* amorphous SiO2/HfO2 with an oxide layer of 75% Ti and 25% Ga: ML-r2SCAN meta-GGA (remark: a learned potential made the glass; this method failed a lab check; the HfO2 is largely crystalline) threshold voltage shift ΔVth -0.010 V